Predictions of a model fitted to DFT for known or invented materials (not calculations):

Task: estimate the ML model of the study of a defect (r2SCAN+rVV10, against HSE06's band edges) result for interstitial Cu in In2AlAs3 [C2221] (remark: further charges may be stable).
Answer: defect formation energy at mid-gap under the most favorable growth conditions 1.11 eV

Q: What does ML-r2SCAN with HSE06 band edges give for Pb on Y's site in LaYO3 [Pnma] (in the growth that favours it most) (remark: further charges may be stable)?
A: The formation energy ΔEf with the Fermi level at the center of the bandgap is 0.28 eV.

Task: estimate the ML-r2SCAN+rVV10 with HSE06 band edges result for a Ge vacancy (V_Ge) in Sr2GeAs4 [I-42d, #122] (defect formation energy minimized over growth conditions) (remark: further charges may be stable).
Answer: formation energy ΔEf with the Fermi level at the center of the bandgap 1.22 eV

Q: What does ML-r2SCAN with HSE06 band edges give for interstitial F (F_i) in CsPu2F7 [Cmmm, #65] (defect formation energy minimized over growth conditions) (remark: further charges may be stable)?
A: The formation energy ΔEf with the Fermi level at the center of the bandgap is -0.34 eV.

Task: estimate the ML-r2SCAN with HSE06 band edges result for Y-site I (I_Y) in CaY2O4 [Fd-3m, #227] (defect formation energy minimized over growth conditions) (remark: further charges may be stable).
Answer: formation energy ΔEf with the Fermi level at the center of the bandgap 3.19 eV

Task: estimate the ML-r2SCAN with HSE06 band edges result for F in an interstitial position (F_i) in AgIrS2 [P2/c, #13] (defect formation energy minimized over growth conditions) (remark: further charges may be stable).
Answer: formation energy ΔEf with the Fermi level at the center of the bandgap 1.22 eV

Task: estimate the ML-r2SCAN with HSE06 band edges result for O-site S (S_O) in Ca2Ta2O7 [C2/m, #12] (defect formation energy minimized over growth conditions) (remark: further charges may be stable).
Answer: formation energy ΔEf with the Fermi level at the center of the bandgap 1.10 eV

Q: What does ML-r2SCAN+rVV10 with HSE06 band edges give for S-site As (As_S) in SnS2 [P-3m1, #164] (defect formation energy minimized over growth conditions) (remark: further charges may be stable)?
A: The formation energy ΔEf with the Fermi level at the center of the bandgap is 1.44 eV.

Q: What does an ML model of the study of a defect (r2SCAN, against HSE06's band edges) give for Al-site Mn (Mn_Al) in Ag2Al2Se3S [C2, #5] (remark: further charges may be stable)?
A: The defect formation energy at mid-gap under the most favorable growth conditions is 0.19 eV.

Task: estimate the ML-r2SCAN with HSE06 band edges result for interstitial Zr (Zr_i) in Lu2Zr4O11 [C2/c, #15] (defect formation energy minimized over growth conditions) (remark: further charges may be stable).
Answer: formation energy ΔEf with the Fermi level at the center of the bandgap -1.18 eV

Task: estimate the ML-r2SCAN with HSE06 band edges result for Si in an interstitial position (Si_i) in YF3 [P6_3/m, #176] (defect formation energy minimized over growth conditions) (remark: further charges may be stable).
Answer: formation energy ΔEf with the Fermi level at the center of the bandgap 2.02 eV

Q: What does an ML model of the study of a defect (r2SCAN+rVV10, against HSE06's band edges) give for P-site S (S_P) in AgP15 [P-1, #2] (remark: further charges may be stable)?
A: The defect formation energy at mid-gap under the most favorable growth conditions is 0.68 eV.

Q: What does ML-r2SCAN with HSE06 band edges give for a Rb vacancy (V_Rb) in Rb3TlOs2O8 [P-3m1, #164] (defect formation energy minimized over growth conditions) (remark: further charges may be stable)?
A: The formation energy ΔEf with the Fermi level at the center of the bandgap is 0.52 eV.

Task: estimate the ML-r2SCAN with HSE06 band edges result for S-site F (F_S) in ordered CaSe0.2S0.8 [C2/m, #12] (defect formation energy minimized over growth conditions) (remark: further charges may be stable).
Answer: formation energy ΔEf with the Fermi level at the center of the bandgap -0.44 eV

Q: What does ML-r2SCAN with HSE06 band edges give for Zr-site Nb (Nb_Zr) in ordered Hf0.75Zr0.25O2 [P1, #1] (defect formation energy minimized over growth conditions) (remark: further charges may be stable)?
A: The formation energy ΔEf with the Fermi level at the center of the bandgap is 0.11 eV.

Q: What does ML-r2SCAN+rVV10 with HSE06 band edges give for In-site Cr (Cr_In) in ordered In0.5Al0.5Sb [I-42d, #122] (defect formation energy minimized over growth conditions) (remark: further charges may be stable)?
A: The formation energy ΔEf with the Fermi level at the center of the bandgap is 1.28 eV.

Task: estimate the ML-r2SCAN+rVV10 with HSE06 band edges result for interstitial S (S_i) in Rb2Pd2S3 [Fmmm, #69] (defect formation energy minimized over growth conditions) (remark: further charges may be stable).
Answer: formation energy ΔEf with the Fermi level at the center of the bandgap 0.94 eV

Q: What does ML-r2SCAN+rVV10 with HSE06 band edges give for Se-site As (As_Se) in AlSiSe3 [P-31m, #162] (defect formation energy minimized over growth conditions) (remark: further charges may be stable)?
A: The formation energy ΔEf with the Fermi level at the center of the bandgap is 1.19 eV.

Q: What does an ML model of the study of a defect (r2SCAN, against HSE06's band edges) give for B-site Mg (Mg_B) in AgBO2 [Cc, #9] (remark: further charges may be stable)?
A: The defect formation energy at mid-gap under the most favorable growth conditions is 0.95 eV.

Task: estimate the ML-r2SCAN with HSE06 band edges result for B in an interstitial position (B_i) in BaHf(PO4)2 [C2/m, #12] (defect formation energy minimized over growth conditions) (remark: further charges may be stable).
Answer: formation energy ΔEf with the Fermi level at the center of the bandgap 2.54 eV

Q: What does ML-r2SCAN with HSE06 band edges give for interstitial Zn (Zn_i) in ZnTiO3 [R-3, #148] (defect formation energy minimized over growth conditions) (remark: further charges may be stable)?
A: The formation energy ΔEf with the Fermi level at the center of the bandgap is 0.05 eV.

Q: What does ML-r2SCAN with HSE06 band edges give for a Sr-on-vanadium antisite defect (Sr_V) in SrNbVO6 [Pna2_1, #33] (defect formation energy minimized over growth conditions) (remark: further charges may be stable)?
A: The formation energy ΔEf with the Fermi level at the center of the bandgap is 4.57 eV.

Task: estimate the ML model of the study of a defect (r2SCAN, against HSE06's band edges, with one trapped carrier's self-interaction removed) result for Ag on Mg's site in MgGeP2 [I-42d] (remark: further charges may be stable).
Answer: defect formation energy at mid-gap under the most favorable growth conditions 0.71 eV

Task: estimate the ML-r2SCAN+rVV10 with HSE06 band edges result for a Tl vacancy (V_Tl) in Tl3SbS3 [R3m, #160] (defect formation energy minimized over growth conditions) (remark: further charges may be stable).
Answer: formation energy ΔEf with the Fermi level at the center of the bandgap 0.33 eV